Q: What does ML-HSE06 give for trigonal Cl2Mn [P-3m1]?
A: The estimated smallest direct band-gap energy E_g,dir is 5.10 eV.

Task: estimate the ML-HSE06 result for monoclinic Ac2RbTe4Tl [P2/m].
Answer: estimated smallest direct band-gap energy E_g,dir 2.31 eV

Task: estimate the ML-HSE06 result for CsKCa2La2Te6 [P2/c].
Answer: estimated smallest direct band-gap energy E_g,dir 2.20 eV

Task: estimate the ML-r²SCAN result for rhombohedral B14Hf2O42Sc11Tl [R-3].
Answer: estimated smallest direct band-gap energy E_g,dir 4.23 eV

Q: What does ML-HSE06 give for orthorhombic S5UY2 [Pnma]?
A: The estimated smallest direct band-gap energy E_g,dir is 1.58 eV.

Q: What does ML-r2SCANh give for hexagonal LuN [P63mc]?
A: The estimated smallest direct band-gap energy E_g,dir is 2.66 eV.

Task: estimate the ML-HSE06 result for triclinic Al2Br12Cd3In [P-1].
Answer: estimated smallest direct band-gap energy E_g,dir 2.45 eV

Task: estimate the ML-r2SCAN+U result for monoclinic F2Sn [P21/c].
Answer: estimated smallest direct band-gap energy E_g,dir 3.73 eV

Task: estimate the ML-r²SCAN result for LuMoO4Cl [P-1].
Answer: estimated smallest direct band-gap energy E_g,dir 3.33 eV

Q: What does ML-r2SCAN+rVV10 give for rhombohedral BiNaO2 [R-3m]?
A: The estimated smallest direct band-gap energy E_g,dir is 2.11 eV.

Q: What does ML-r2SCAN+rVV10 give for triclinic Cl9Ga2KLi2 [P-1]?
A: The estimated smallest direct band-gap energy E_g,dir is 5.17 eV.

Task: estimate the ML-HSE06 result for orthorhombic BiCsGe [C2221].
Answer: estimated smallest direct band-gap energy E_g,dir 1.34 eV

Task: estimate the ML-HSE06+D3 result for monoclinic Ba2GeTe4 [P2/c].
Answer: estimated smallest direct band-gap energy E_g,dir 1.18 eV

Task: estimate the ML-r2SCAN+rVV10 result for monoclinic C8H5NiS3Se2 [P21].
Answer: estimated smallest direct band-gap energy E_g,dir 0.49 eV

Task: estimate the ML-r²SCAN result for orthorhombic Ca2Ga2Ge2Nb4O19 [Imm2].
Answer: estimated smallest direct band-gap energy E_g,dir 3.29 eV

Q: What does ML-r2SCAN+rVV10 give for Rb2AgBP2 [C2/m]?
A: The estimated smallest direct band-gap energy E_g,dir is 1.88 eV.